All values below are estimates from a machine-learned model of what the named method would give, not calculations or measurements. Some random noise has been added.

In ML-predicted r2SCAN, the solute segregation energy (energy with the dopant at its preferred interface site less that with it in the semiconductor) associated with an interface between CaGe and Ge(001) containing an extra Al atom between lattice sites (remark: an idealized interface) is -1.3 eV.
Entry for CdTe containing one Zn atom in place of a host Cd atom and one Fe atom in an interstitial position as nearest neighbours: ML-predicted HSE06 binding energy (cost of moving the two defects far apart, all species neutral) = 0.4 eV.
Applied to the Bi(0001)-on-Sc-ended aluminium diboride-type ScB2(0001) interface carrying a sheet density of 5.4e14 Si atoms per cm² (remark: this method has passed no lab check, and failed one on pairs that react), ML-predicted r2SCAN+rVV10 gives the relaxed separation energy per unit area as 1.2 J/m².
The ML-predicted HSE06 binding energy (separated minus paired, all defects neutral) for a defect pair in SnO2 with the Fe interstitial next to N substituting for O is about 2.48 eV.
Next is the Pt(001)/ZnO(10-10) (wurtzite structure) stack with 3.6 atoms of S per square nanometre between the layers (remark: not checked against measurements), where ML-predicted r2SCAN puts the relaxed work of separation (cost per unit area of detaching the film, with the impurity on the more favourable face) at 0.4 J/m².
The ML-predicted HSE06 functional places the incremental interstitial binding energy for an interstitial Co atom added to a vacancy whose nearest neighbours include four Zn in germanium (remark: all defects neutral) at 1.3 eV.
Property: segregation energy per dopant atom; system: the Hf_i defect at the Ga/SiGe(001) interface (remark: an idealized interface); ML-predicted r2SCAN value: -2.2 eV.
We consider the first-neighbour pair formed by one N atom in place of a host O atom and W substituting for Sn in SnO2, for which the ML-predicted HSE06 pairing energy (isolated neutral defects minus neutral pair, positive if bound) is 1.8 eV.
Result for the Sb-on-Si substitution at the plane of contact between V3Pd and Si(111) (remark: an idealized interface), ML-predicted r2SCAN level, interfacial segregation energy (energy at the preferred interface site, taking the semiconductor interior as zero): -1.3 eV.
The ML-predicted HSE06 number for the pair binding strength (energy by which the neutral pair lies below its separate neutral constituents) of one Fe atom in an interstitial position paired with a single Bi atom replacing O at nearest-neighbour distance in monoclinic ZrO2 is 2.3 eV.
